Values estimated by a neural network for materials that may not exist (not simulated directly):

[ML-r²SCAN+U] Mn12O13 (P1): Debye temperature = 499 K
[ML-r²SCAN] BaZn6Si4 (P-6m2): Debye temperature = 334 K
[ML-r²SCAN] Eu3Mg4H14 (C2/m): Debye temperature = 410 K
[ML-r²SCAN+rVV10] Ba5Bi2OSe (P4/mmm): Debye temperature = 185 K
[ML-r²SCAN] IrV3Te8 (C2): Debye temperature = 173 K
[ML-r²SCAN] Be8ZnN6 (P6_3/mcm): Debye temperature = 1036 K
[ML-r²SCAN+rVV10] C18H18N4NiO6 (P-1): Debye temperature = 361 K
[ML-r²SCAN] AuIr4Ga5 (P4/mmm): Debye temperature = 254 K
[ML-r²SCAN] Th2Ga2Cu2NiSn (Cmmm): Debye temperature = 291 K
[ML-r²SCAN] Sr10(PO4)6Te (P-3): Debye temperature = 405 K
[ML-r²SCAN] RbBiAs2S6 (P2_1): Debye temperature = 172 K
[ML-r²SCAN+rVV10] La3Ge3I2 (C2/m): Debye temperature = 225 K